# Neural-network predictions for materials that may not exist (not simulated directly)

| Compound | Symmetry | Method | Onset of direct absorption at 10 per μm [eV] |
|---|---|---|---|
| LaNa₂RbCl₆ | R3, rhombohedral | ML-r²SCAN+rVV10 shifted to the HSE06 gap | 6.93 |
| SnPb₈Si₆O₂₁ | R3̄c, rhombohedral | ML-r²SCAN+U shifted to the HSE06 gap | 4.66 |
| Co₂LiP₃O₁₀ | P1̄, triclinic | ML-r²SCAN shifted to the HSE06 gap | 6.67 |
| Rb3NbCl8 | P63mc | ML-r²SCAN shifted to the HSE06 gap | 2.79 |
| ZnSnNb2O8 | C2/c | ML-r²SCAN shifted to the HSE06 gap | 5.14 |
| S26H10F2Ho4Se2 | P-1 | ML-r²SCAN+rVV10 shifted to the HSE06 gap | 3.39 |
| Ca₆As₃SI₅ | P2₁2₁2₁, orthorhombic | ML-r²SCAN+rVV10 shifted to the HSE06 gap | 2.55 |
| C11H11NO4S | P-1 | ML-r²SCAN shifted to the HSE06 gap + spin-orbit coupling | 3.73 |
| Ta₂ScCs₃O₈ | Pnnm, orthorhombic | ML-r²SCAN shifted to the HSE06 gap | 6.55 |
| MgAs₄O₁₀ | Pmm2, orthorhombic | ML-r²SCAN+U shifted to the HSE06 gap | 5.40 |
| V₂ErKO₇ | P2₁/c, monoclinic | ML-r²SCAN shifted to the HSE06 gap | 4.98 |
| C₁₁H₁₆Cu₃N₆OS₃ | P1̄, triclinic | ML-r²SCAN+rVV10 shifted to the HSE06 gap | 2.64 |
| Rb₂Ga₂O₇Sb₂ | P2₁/c, monoclinic | ML-r²SCAN shifted to the HSE06 gap | 4.86 |
| PuSnLi₂Cl₈ | P1̄, triclinic | ML-r²SCAN+rVV10 shifted to the HSE06 gap | 1.78 |
| Ni3O(OH)4 | Pnma | ML-r²SCAN+U shifted to the HSE06 gap | 5.44 |
| Rb2SnCl2F3 | P-1 | ML-r²SCAN+rVV10 shifted to the HSE06 gap | 4.65 |
| NiBrNO₆ | P1̄, triclinic | ML-r²SCAN+U shifted to the HSE06 gap | 4.66 |
| SrCu₄TiO₁₇P₄ | P42₁2, tetragonal | ML-r²SCAN shifted to the HSE06 gap | 4.45 |
| V₂ZrCuO₈ | P3̄m1, trigonal | ML-r²SCAN shifted to the HSE06 gap | 3.80 |
| CeGeBO₅ | P3₁, trigonal | ML-r²SCAN+U shifted to the HSE06 gap | 7.59 |
| Ca2CdBiSb | Cmc21 | ML-r²SCAN+rVV10 shifted to the HSE06 gap | 1.93 |
| GaAgBr₃Cl | I4₁/a, tetragonal | ML-r²SCAN+rVV10 shifted to the HSE06 gap | 4.88 |
| PbMnPH6Br3 | P3 | ML-r²SCAN+rVV10 shifted to the HSE06 gap | 4.20 |
| AgBiCoF6 | P-31c | ML-r²SCAN+U shifted to the HSE06 gap | 5.60 |